Surrogate-model predictions

estimated HSE06 run on rutile GeO2 [P42/mnm], As on O's site next to Zr on Ge's site finished: binding energy of the neutral pair = -0.16 eV
ML-predicted HSE06 run on 2H-AlN, O-on-N substitution directly beside a single Sn atom replacing Al finished: fixed-charge binding energy (q = 0) = 2 eV
estimated HSE06 run on bixbyite Sc2O3, Be_i-Na_i complex finished: binding energy of the pair in charge state -1 = 0.77 eV
surrogate HSE06 run on fluorite CeO2, Hf on Ce's site next to a vacancy of Ce (remark: shallow levels aren't counted) finished: ε(-2/-4) referenced to the valence band edge = 1.63 eV